Machine-learning estimates, not calculations

When cubic CeO2(110) deposited on trigonal BeF2(01-11) is calculated with ML-predicted r2SCAN+rVV10, the ideal work of separation is 0.95 J m-2.

We ran ML-predicted r2SCAN+rVV10 on trigonal Co2AlSi2(0001) deposited on orthorhombic YSi(010) and found that its ideal work of separation is 2.25 J m-2.

When trigonal PtSe2(0001) deposited on trigonal Sb2Te(0001) is calculated with ML-predicted r2SCAN+rVV10, the ideal work of separation is 0.34 J m-2.

We ran ML-predicted r2SCAN+rVV10 on α-Ti3SiC2(0001) deposited on rhombohedral RbLuS2(0001) (remark: this method failed a lab check: work of separation) and found that its ideal work of separation is 0.56 J m-2.

When B1 ThSe(100) deposited on monoclinic Nb2Se(001) is calculated with ML-predicted r2SCAN+rVV10, the ideal work of separation is 1.17 J m-2.

We ran ML-predicted r2SCAN+rVV10 on cubic SrTiO3(100) deposited on orthorhombic CaSnO3(100) and found that its ideal work of separation is 1.36 J m-2.

When tetragonal SnO2(100) deposited on trigonal AgScSe2(10-12) is calculated with ML-predicted r2SCAN+rVV10, the ideal work of separation is 1 J m-2.

We ran ML-predicted r2SCAN+rVV10 on hexagonal WN(0001) deposited on 4H-CdBr2(0001) [4H polytype] (remark: this method failed a lab check: work of separation) and found that its ideal work of separation is 0.41 J m-2.